Surrogate-model predictions

crystal & symmetry & system & method & remark & result \\
\hline
bixbyite In2O3 & - & first-neighbour pair formed by the As-on-O substitution and substitutional Si on the In site & ML-HSE06 & shallow levels aren't counted & charge transition level (+6/+4) below the conduction band minimum 1.72 eV \\
hexagonal BN & - & complex of As on the N site and a B atom occupying a N site & ML-predicted HSE06 & shallow levels aren't counted & CBM-referenced depth of ε(0/-1) 1.7 eV \\
hafnon, HfSiO4 & - & Nb on the Hf site beside As substituting for Hf & ML-predicted HSE06 & shallow levels aren't counted & ε(-2/-3) measured down from the conduction band edge 1.35 eV \\
quartz-type GeO2 & - & substitutional Mg on the Ge sublattice next to a N_i interstitial & surrogate HSE06 & shallow levels aren't counted & depth of the -1/-2 level below the CBM 0.61 eV \\
Hf0.5Zr0.5O2 in hafnia's polar orthorhombic form, with Hf and Zr in alternate (001) planes & - & fluorine interstitial beside a N_O substitution & surrogate HSE06 & shallow levels aren't counted & 0/-2 level below the conduction band minimum 3.18 eV \\
monoclinic HfO2 & - & 1NN complex of a single Fe interstitial with substitutional Mg on the Hf site & ML-predicted HSE06 & shallow levels aren't counted & ε(+3/+2) measured down from the conduction band edge 5.65 eV \\
zinc-blende GaAs & F-43m & complex of an interstitial Fe atom and an interstitial Co atom at nearest-neighbour separation & estimated HSE06 & shallow levels aren't counted & energy of the +2/+1 transition below the conduction band bottom 0.95 eV \\